## monoclinic TlLu₇Ta₈O₃₂ in C2, monoclinic, Ta_{Lu}, in the growth that favours it most
ML-r²SCAN with HSE06 band edges results
remark: further charges may be stable
energy of defect formation with the Fermi level at the gap centre: -0.39 eV